{"formula": "CaSc2ReO6", "sg": "Pnma", "xc": "ML-r2SCAN", "maximum ω_LO(Γ) [cm^-1]": 747}
{"formula": "Ti7CoCu2O16", "sg": "P21", "xc": "ML-r²SCAN+U", "maximum ω_LO(Γ) [cm^-1]": 824}
{"formula": "magnesium dititanate", "sg": "Cmcm, #63", "xc": "ML-r2SCAN", "maximum ω_LO(Γ) [cm^-1]": 907}
{"formula": "Co4Cs3F14Tl3", "sg": "P-6m2, #187", "xc": "ML-r²SCAN+U", "maximum ω_LO(Γ) [cm^-1]": 496}
{"formula": "BrClSr", "sg": "Pnma, #62", "xc": "ML-r²SCAN+rVV10", "maximum ω_LO(Γ) [cm^-1]": 229}
{"formula": "ordered Mg0.8Zn0.2S", "sg": "R3m, #160", "xc": "ML-r²SCAN+rVV10", "maximum ω_LO(Γ) [cm^-1]": 444}
{"formula": "Y2ZnS4", "sg": "Fd-3m", "xc": "ML-r²SCAN+rVV10", "maximum ω_LO(Γ) [cm^-1]": 356}
{"formula": "Al2SbP", "sg": "I-42d", "xc": "ML-r²SCAN+rVV10", "maximum ω_LO(Γ) [cm^-1]": 443}